{"compound": "ZrSnSe3", "space_group": "No. 62", "method": "ML-r2SCAN+rVV10", "conduction-band effective mass [m_0]": 0.8}
{"compound": "SrZn3Te3SeO10", "space_group": "No. 2", "method": "ML-r2SCAN+rVV10", "conduction-band effective mass [m_0]": 2.4}
{"compound": "KNbSc2O6", "space_group": "Pmn21", "method": "ML-r2SCAN meta-GGA", "conduction-band effective mass [m_0]": 2.4}
{"compound": "MgZn7S8", "space_group": "F-43m", "method": "ML-r2SCAN, without spin-orbit coupling, over all directions", "conduction-band effective mass [m_0]": 0.21}
{"compound": "ZnIr2F8", "space_group": "No. 12", "method": "ML-r2SCAN+rVV10", "conduction-band effective mass [m_0]": 2.3}
{"compound": "Te13H15IO4", "space_group": "No. 146", "method": "ML-r2SCAN+rVV10", "conduction-band effective mass [m_0]": 1.0}
{"compound": "BaPbCr2O5", "space_group": "No. 62", "method": "ML-r2SCAN+U+rVV10", "conduction-band effective mass [m_0]": 2.0}
{"compound": "K2RbLi2PuBr9", "space_group": "No. 164", "method": "ML-r2SCAN+rVV10", "conduction-band effective mass [m_0]": 16}